intermetallic WPd6Mg in P4/mmm by ML-r²SCAN → Drude plasma energy ħΩ_p 2.6 eV